These calculated values have been blurred a little, so none is exact.

This section concerns Al for Si in plane 5 (site 1, with 1 Ge and 3 Si as neighbours) at a contact of amorphous Ti0.33(Si,Ge)0.67 on Si0.5Ge0.5, sample 4, whose segregation energy with respect to a bulk site in approximate r2SCAN (Ansatz, on VASP's structure) is about -0.1 eV.
Checked the approximate r2SCAN (VASP, relaxed) electron SBH shift for Al for Si in the film (site 6, with 5 Ti and 3 Si as neighbours) at a contact of amorphous Ti0.33Si0.67 on Si, sample 1 and got 0.05 eV.
Approximate r²SCAN puts the ε(0/2-) − Ev for Zr on Al's site next to interstitial N in wurtzite AlN (P63mc) at about 4.0 eV.
In the approximate HSE06 + SOC description of sample 16 of silicon contacted by amorphous Ti₀.₅₀Si₀.₅₀ with the Si atom at site 2 of plane 2 (adjacent to 1 Ti and 3 Si) replaced by B, the segregation energy with respect to a bulk site is about -0.90 eV.
In the approximate HSE description of migration of the C_O–Va_O pair in rutile tin(IV) oxide (neutral, unpaired electrons: 2) (remark: At the lowest form or the saddle a carrier is only weakly bound, and spreads over much of the supercell), the highest transition state energy for dopant hopping is 1.98 eV.
The approximate r2SCAN with HSE06 band edges result for the p-type Schottky barrier height of a C₄₉-TiSi₂/Si(001) stack, with Sb segregation (remark: this method failed its lab check) is about 0.41 eV.
Note that the approximate HSE metastable ε(0/-) − Ev for P substituting for Te complexed with a vacant Zn site (P_Te–Va_Zn) in zinc telluride (remark: P_Te–v_Zn can rearrange into a lower defect) is about 0.38 eV.
